Estimated by a model fitted to DFT

P42/mnm SnO2(110) on Fm-3m K2SnCl6(110) by estimated r2SCAN+rVV10 -> interface separation energy 0.52 J m-2
Ge(110)/BeTe(110) stack by estimated r2SCAN+rVV10 -> interface separation energy 1.59 J m-2
body-centered cubic W(110)/KAlF₄(001) stack by estimated r2SCAN+rVV10 (remark: this method failed a lab check: work of separation) -> interface separation energy 0.15 J m-2
Tm(0001)/KDyS₂(0001) stack by estimated r2SCAN+rVV10 (remark: this method failed a lab check: work of separation) -> interface separation energy 0.33 J m-2
P-6m2 LiPd(10-11) on C2/m CoGe(001) by estimated r2SCAN+rVV10 -> interface separation energy 2.59 J m-2
KZnF₃(100)/Ge(100) stack by estimated r2SCAN+rVV10 -> interface separation energy 0.8 J m-2
Ru₂Si(010)/Na₂Te(110) stack by estimated r2SCAN+rVV10 (remark: this method failed a lab check: work of separation) -> interface separation energy 1.23 J m-2
LaRu₂(110)/Nb₂GaC(0001) stack by estimated r2SCAN+rVV10 -> interface separation energy 4.5 J m-2